Values estimated by a neural network for real and hypothetical materials (not first-principles results):

We ran ML-HSE on orthorhombic Hf5Sr4Si4O22 (Pnma) and found that its electronic permittivity is 3.16.
When Pd3(AsO4)2 (P-1) is calculated with ML-r2SCAN and HSE06, the electronic permittivity is 4.19.
We ran ML-r2SCAN and HSE06 on triclinic Mo2Gd2O9 (P-1) and found that its electronic permittivity is 4.21.
We ran ML-HSE on tetragonal IrAs3O9 (I41/a) and found that its electronic permittivity is 3.47.
When NiScGaO4 (R3m) is calculated with ML-r²SCAN, the electronic permittivity by r2SCAN is 4.42.
We ran ML-HSE on C7H6Cu2I2N2 (P21/c) and found that its electronic permittivity is 3.68.
We ran ML-HSE on monoclinic Bi8Ba7K8Te (P21/m) and found that its electronic permittivity is 7.77.
We ran ML-r²SCAN on PtS (P42/mmc) and found that its electronic permittivity by r2SCAN is 12.5.